Approximate values from a learned model for real and hypothetical materials:

formula; space group; method; remark; result
Tm3Mn2Au; P4/mmm, #123; ML-DFT-r2SCAN; 4f moments left out; asymptotic Curie temperature 510 K
NbAs2; C2/m, #12; ML-DFT-r2SCAN; -; R at λ = 633 nm 48 %
K2SeBr4; I4/mmm, #139; ML-r2SCAN+rVV10 shifted to the HSE06 gap; -; direct optical absorption onset E_onset at 10 μm⁻¹ 3.7 eV
Tl3CrF6; R-3; ML-DFT-r2SCAN; -; estimated ∂Eg/∂(ln V) 1.5 eV
Rb7RaSm7Te15; C2/c, #15; ML-r2SCAN+rVV10 and r2SCAN; -; polaron binding energy for electrons 33 meV
Ca2ScMn2Nb2InO12; P-1, #2; ML-r2SCAN+U and HSE06; -; second-order elastic constant C12 109 GPa
AgLa2RuO6; R3, #146; ML-DFT-r2SCAN; -; estimated volume deformation potential of the minimum direct band gap 1.9 eV
TiSiP2S7O2; I4/mmm, #139; ML-DFT-r2SCAN; -; hydrostatic bulk modulus 23 GPa
P63mc CdSe(10-10) on R3m BaTiO3(11-20); -; ML-r2SCAN+rVV10; -; interfacial dipole shift 0.9 eV
SrAuRhSn2; Imm2, #44; ML-DFT-r2SCAN; -; Fermi-level density of states g(EF) in the presence of SOC 0.53 per eV per atom
S3Ni2; R-3; ML-DFT-r2SCAN; -; width of the energy range where the principal components of Re ε differ in sign 0.00 eV
Sc8AlCu2; C2/m, #12; ML-DFT-r2SCAN; -; resistivity–mean free path product along the best axis 29 ×10⁻¹⁶ Ω m²